Output of a DFT surrogate for possibly hypothetical materials (not first-principles results)

We ran ML-DFT-r2SCAN on the a-SiO<sub>2</sub>/a-HfO<sub>2</sub> heterostructure with a ternary oxide interlayer of 75 cation% Bi and 25 cation% B (remark: a learned potential made the glass; this method failed a lab check; the HfO2 is largely crystalline) and found that its threshold voltage shift is -0.702 V.

When a cubic TiN (100)/cubic BAs (110) Schottky contact is calculated with ML-r2SCAN+rVV10 with HSE06 band edges (remark: this method failed a lab check), the n-type Schottky barrier height is 1.34 eV.

We ran ML-r2SCAN+rVV10 on C<sub>21</sub>H<sub>13</sub>F<sub>3</sub>O<sub>2</sub> (P-1, no. 2) and found that its m<sub>e</sub>* is 7.4 m0.

We ran ML-DFT-r2SCAN on nickel tantalum carbide (NiTa<sub>6</sub>C<sub>4</sub>) (Cmcm, no. 63) and found that its modulus of rigidity is 155 GPa.

When HfSc<sub>2</sub>Pd<sub>3</sub>PtC<sub>3</sub> (R3m, no. 160) is calculated with ML-DFT-r2SCAN, the modulus of rigidity is 71 GPa.

When a-Al<sub>2</sub>O<sub>3</sub> covered by Fe<sub>3</sub>Mn is calculated with ML-DFT-r2SCAN (remark: a learned potential made the glass; this method failed a lab check), the effective metal work function is 4.35 eV.

When phosphorus pentafluoride (Pnma, no. 62) is calculated with ML-DFT-HSE06, the high-frequency dielectric constant ε<sub>∞</sub> is 1.86.

When a neutral vacant Se site in rubidium hafnium selenide (Rb<sub>2</sub>HfSe<sub>3</sub>) (P2<sub>1</sub>/m, no. 11) (Se-rich) is calculated with ML-r2SCAN+rVV10, the E<sub>form</sub> is 4.06 eV.

When Sc2ZrB5 (Cmcm) is calculated with ML-DFT-r2SCAN (remark: without LO-TO splitting), the ω<sub>max</sub>(Γ) is 811 1/cm.

We ran ML-r2SCAN with HSE06 band edges on Cu on Ge's site in Cu2Ge2SeS3 (C2) (in the growth that favours it most) (remark: further charges may be stable) and found that its defect formation energy at mid-gap is 0.74 eV.

We ran ML-r2SCAN and r2SCAN+rVV10 on LiAlP2Se6 (P3) and found that its static ε<sub>r</sub> is 9.7.

When La<sub>2</sub>Mg<sub>2</sub>Pa<sub>3</sub>ReO<sub>12</sub> (I4/mmm, no. 139) is calculated with ML-r2SCAN+U, the modulus of rigidity is 77 GPa.

We ran ML-DFT-r2SCAN on AuPb2 on InGaP2(110) and found that its interfacial energy is 0.60 J/m2.

We ran ML-DFT-HSE06 on lithium uranium vanadium oxide (Li<sub>2</sub>UV<sub>10</sub>O<sub>26</sub>) (C2, no. 5) and found that its predicted bandgap energy is 1.77 eV.

When the Rb<sub>2</sub>Sc<sub>2</sub>C<sub>3</sub>N<sub>2</sub>O<sub>6</sub>(010) surface (Ima2, no. 46) (from the bulk band edges) is calculated with ML-DFT-HSE06, the ionization energy is 6.13 eV.

We ran ML-DFT-r2SCAN on titanium palladium nitride (Ti<sub>4</sub>PdN<sub>3</sub>) (P6<sub>3</sub>/mmc, no. 194) and found that its modulus of rigidity is 109 GPa.

We ran ML-DFT-r2SCAN on a neutral vacant Zr site in Zr<sub>5</sub>Al<sub>4</sub>Ag<sub>6</sub>Sn<sub>6</sub>Pt<sub>4</sub> (P4/mbm, no. 127) (Zr-rich) and found that its E<sub>form</sub> is 2.05 eV.

When a vacant O site in K<sub>3</sub>(SiO<sub>3</sub>)F (P2<sub>1</sub>, no. 4) is calculated with ML-r2SCAN with HSE06 band edges (remark: further charges may be stable), the donor level (0/+) above E<sub>v</sub> is 2.51 eV.

When melt-quenched amorphous Si<sub>0.7</sub>B<sub>0.19</sub>Al<sub>0.11</sub>O<sub>x</sub> is calculated with ML-r2SCAN+rVV10 (remark: a learned potential made the glass), the mass per unit volume is 2.18 g/cm3.

When Fm-3m Ag(111) on Fm-3m Cs2PtCl6(100) is calculated with ML-r2SCAN+rVV10 with HSE06 band edges (remark: this method failed a lab check), the n-type Schottky barrier height is 0.78 eV.

When a-ZrO<sub>2</sub> covered by crystalline Ti<sub>3</sub>HfN<sub>4</sub>, interfacial oxygen 2 nm⁻² is calculated with ML-DFT-r2SCAN (remark: a learned potential made the glass; this method failed a lab check), the effective metal work function is 3.95 eV.

We ran ML-r2SCAN+rVV10 with HSE06 band edges on tetragonal Rb<sub>2</sub>HgO<sub>2</sub> (001)/trigonal CaSb<sub>2</sub>O<sub>6</sub> (10-12) and found that its valence band offset of the film with respect to the substrate is 3.17 eV.

When SrCoTe<sub>2</sub>O<sub>6</sub> (C2/c, no. 15) is calculated with ML-r2SCAN+U, the m<sub>h</sub> is 13.9 m0.

We ran ML-r2SCAN+U on Ba<sub>2</sub>MgCrGa<sub>2</sub>F<sub>15</sub> (P4<sub>1</sub>, no. 76) (at T = 300 K) and found that its κ<sub>L</sub> (isotopically pure) is 1.37 W/(m·K).

We ran ML-r2SCAN with HSE06 band edges on interstitial H in copper niobium sulfide (P-43m, no. 215) (in the growth regime where the defect forms most readily) (remark: further charges may be stable) and found that its defect formation energy at mid-gap is 2.03 eV.

We ran ML-DFT-HSE06 on melt-quenched amorphous Si<sub>0.37</sub>La<sub>0.34</sub>Al<sub>0.29</sub>O<sub>x</sub> (remark: a learned potential made the glass) and found that its predicted E<sub>g</sub> (with band tails) is 5.63 eV.

When Sc8Zr2In (C2/m) is calculated with ML-DFT-PBEsol, the B<sub>0</sub> is 64 GPa.

We ran ML-r2SCAN on a learned potential's paths on diffusion of interstitial Co in cobalt diphosphide (C2/c, no. 15) (ion charge: 2, path: the easiest) and found that its diffusion energy barrier is 1.24 eV.

When cubic BaF<sub>2</sub> (111)/orthorhombic SrCaSi (100) is calculated with ML-r2SCAN+rVV10 with HSE06 band edges, the valence band offset of the film with respect to the substrate is -6.86 eV.

When Au<sub>3</sub>In on top of GaSb (110) is calculated with ML-DFT-r2SCAN, the interfacial energy is 0.34 J/m2.

When the Ag<sub>2</sub>CdSiTe<sub>4</sub>(101) surface (I-42m, no. 121) is calculated with an ML model of the study of adsorption in HSE06 (starting from r2SCAN+rVV10's structures), the DFT-HSE06 adsorption energy of atomic carbon is 4.60 eV.

We ran ML-DFT-r2SCAN on a-HfO<sub>2</sub> covered by crystalline V<sub>3</sub>TaN<sub>4</sub>, interfacial oxygen 7 nm⁻² (remark: a learned potential made the glass; this method failed a lab check) and found that its effective metal work function is 5.41 eV.